Na3CaI3 (space group C2/m) by ML-r2SCAN+rVV10 → ΔEf -1.2 eV per atom
MgSO4 (space group Cc) by ML-r2SCAN meta-GGA → effective hole mass 8 m_0
amorphous Sn71Hf19In10 oxide by ML-r2SCAN+rVV10 (remark: a learned potential made the glass) → volumetric mass density 7.1 g/cm3
a-Te-S-Al (19 at.% S and 16 at.% Al, balance Te) by ML-r2SCAN+rVV10 (remark: a learned potential made the glass) → Young's modulus 22 GPa
Nb₂Te₄O₁₇ (space group C2/m) by ML-r2SCANh → ΔEf -1.5 eV per atom
intermetallic Ti₇In₃ (space group P4/mmm) by ML-r2SCAN meta-GGA → ΔEf -0.2 eV per atom
intermetallic Ba₅Rh (100) surface (space group Pmma) by ML-r2SCAN meta-GGA → surface energy per unit area 0.3 J/m2
MgHgS2 (space group Pna21), (100) surface by ML-r2SCAN+D4 → surface energy per unit area 0.4 J/m2
TiBeV (space group P63/mmc) by ML-r2SCAN meta-GGA → intrinsic resistivity at 300 K 55 uOhm cm
niobium molybdenum oxide NbMo₂O₈ (space group Cm), (010) facet by ML-r2SCAN meta-GGA → work function Φ 5.6 eV
Ba4P2O (space group I4/mmm), P and Ba on each other's sites, charge: 0 by ML-r2SCAN+rVV10 → antisite pair formation energy (nearby sites) 5.3 eV
Cd3WN4 (space group P-43m), (100) surface by ML-r2SCAN meta-GGA → surface energy per unit area 1.4 J/m2
strontium nickel fluoride SrNiF₆ (space group R3̄m), point defect Li_Sr, at the allowed chemical potentials that minimize its formation energy by ML-r2SCAN with HSE06 band edges (remark: further charges may be stable) → formation energy (EF = Eg/2) 2.4 eV
cesium yttrium tungsten oxide CsYW₂O₈ (space group C2/c) by ML-r2SCAN meta-GGA → r2SCAN-calculated ε_inf 4.0
monolayer WSSe (Se side down) on Au(111) by ML-r2SCAN+rVV10 → unrelaxed W_sep 0.6 J/m2
Cu4CdGeSn2Te8 (space group R3m) by ML-r2SCAN meta-GGA → bulk modulus K 49 GPa
Si₃GeN (space group Cmcm) by ML-DFT (PBEsol) → intrinsic resistivity at 300 K 31 uOhm cm
In₃Cu₄Ge₄PdSe₁₂ (110) surface (space group Cmcm) by ML-r2SCAN+rVV10 → surface energy per unit area 0.5 J/m2
magnesium nickel aluminum oxide Mg₃₀NiAlO₃₂ (space group P4/mmm) by ML-r2SCAN+U → effective hole mass 27 m_0
amorphous Sb77Sc23 oxynitride with 22% N by ML-HSE06 hybrid DFT (remark: a learned potential made the glass) → predicted band gap Eg including band-tail states 2.9 eV
P₂H₂K₂N₈O₅ (space group Pnna) by ML-r2SCAN+rVV10 → effective hole mass 11 m_0
OsSi₁₅C₁₆ (space group Cm) by ML-r2SCAN meta-GGA → electron effective mass m* 0.9 m_0
intermetallic Ti₅CuSr₂ (space group I4/mmm) by ML-r2SCAN meta-GGA → plasma frequency ωp 2.3 eV
Nb2Fe3Pt4 (space group P63/mmc), (0001) surface by ML-RPBE → H adsorption energy (RPBE) -0.4 eV